Machine-learning estimates for known or invented materials (not simulated directly).

Q: What does ML-r²SCAN+rVV10 with HSE06 band edges give for tetragonal BaTiO$_{3}$ (100) grown on BaAu$_{2}$P$_{4}$ (011)?
A: The valence band offset (BaTiO$_{3}$ relative to BaAu$_{2}$P$_{4}$) is -2.9 eV.

Q: What does ML-r²SCAN+rVV10 with HSE06 band edges give for Gd$_{2}$Sn$_{2}$O$_{7}$ (110) grown on La$_{2}$O$_{2}$Te (103), lattice match 2 (remark: 4f levels left out)?
A: The valence band offset (Gd$_{2}$Sn$_{2}$O$_{7}$ relative to La$_{2}$O$_{2}$Te) is -2.8 eV.

Q: What does ML-r²SCAN+rVV10 with HSE06 band edges give for RbDyO$_{2}$ (0001) grown on Si (100), lattice match 3 (remark: 4f levels left out)?
A: The valence band offset (RbDyO$_{2}$ relative to Si) is -0.4 eV.

Q: What does ML-r²SCAN+rVV10 with HSE06 band edges give for 4H SiC (11$\bar{2}$0) grown on BaZrO$_{3}$ (100)?
A: The valence band offset (SiC relative to BaZrO$_{3}$) is 2.5 eV.

Q: What does ML-r²SCAN+rVV10 with HSE06 band edges give for CaS (100) grown on Si$_{2}$N$_{2}$O (100), lattice match 2?
A: The valence band offset (CaS relative to Si$_{2}$N$_{2}$O) is 1.4 eV.

Task: estimate the ML-r²SCAN+rVV10 with HSE06 band edges result for P-421m AgYTe2(001) on F-43m SiC(110).
Answer: valence band offset (AgYTe$_{2}$ relative to SiC) 1.1 eV

Q: What does ML-r²SCAN+rVV10 with HSE06 band edges give for trigonal GeO$_{2}$ (10$\bar{1}$1) grown on Te (10$\bar{1}$0)?
A: The valence band offset (GeO$_{2}$ relative to Te) is -3.8 eV.

Q: What does ML-r²SCAN+rVV10 with HSE06 band edges give for I4/mmm Ca4Bi2O(001) on Fm-3m RbH(100)?
A: The valence band offset (Ca$_{4}$Bi$_{2}$O relative to RbH) is 3.2 eV.

Q: What does ML-r²SCAN+rVV10 with HSE06 band edges give for Pnma GeSe(001) on Pnma BaI2(100)?
A: The valence band offset (GeSe relative to BaI$_{2}$) is 1.8 eV.

Task: estimate the ML-r²SCAN+rVV10 with HSE06 band edges result for TlBiS$_{2}$ (10$\bar{1}$4) grown on Mg$_{3}$NF$_{3}$ (100).
Answer: valence band offset (TlBiS$_{2}$ relative to Mg$_{3}$NF$_{3}$) 2.0 eV

Task: estimate the ML-r²SCAN+rVV10 with HSE06 band edges result for Fm-3m KF(100) on Cmcm Gd3NbO7(111) (remark: 4f levels left out).
Answer: valence band offset (KF relative to Gd$_{3}$NbO$_{7}$) -3.1 eV

Task: estimate the ML-r²SCAN+rVV10 with HSE06 band edges result for Cu$_{2}$CdSnS$_{4}$ (001) grown on Cu$_{2}$ZnSnS$_{4}$ (100), lattice match 2.
Answer: valence band offset (Cu$_{2}$CdSnS$_{4}$ relative to Cu$_{2}$ZnSnS$_{4}$) 0.7 eV